According to ML-DFT (r2SCAN), CsRb2YNb2O8 (space group P-3m1) has an energy offset between the first and second valence bands of 0.00 eV.

At the ML-r2SCAN+rVV10 level, Mg2Ga2Se2S3 (space group P-3m1) shows an energy offset between the first and second valence bands of 0.00 eV.

According to ML-DFT (r2SCAN), CaSbAlB2O7 (space group Cmm2) has an energy offset between the first and second valence bands of 0.01 eV.

According to ML-DFT (r2SCAN), Li5VS4Cl2 (space group Amm2) has an energy offset between the first and second valence bands of 0.25 eV.

According to ML-r2SCAN+rVV10, Sr5P2OS (space group P6_3/m) has an energy offset between the first and second valence bands of 0.02 eV.

At the ML-DFT (r2SCAN) level, Rb2Al2O(OH)6 (space group Aea2) shows an energy offset between the first and second valence bands of 0.00 eV.

At the ML-DFT (r2SCAN) level, Li4MgAs2 (space group R-3m) shows an energy offset between the first and second valence bands of 0.00 eV.

According to ML-r2SCAN+rVV10, ordered Sr3Al0.75Ga0.25Sb3 (space group Cmce) has an energy offset between the first and second valence bands of 0.00 eV.

At the ML-DFT (r2SCAN) level, La3O3P (space group R-3m) shows an energy offset between the first and second valence bands of 0.00 eV.

At the ML-DFT (r2SCAN) level, RbH2PO4 (space group P2_1/c) shows an energy offset between the first and second valence bands of 0.00 eV.

At the ML-DFT (r2SCAN) level, K3LuF6 (space group C2/c) shows an energy offset between the first and second valence bands of 0.00 eV.

At the ML-r2SCAN+rVV10 level, YScBrCl2 (space group C2/m) shows an energy offset between the first and second valence bands of 0.07 eV.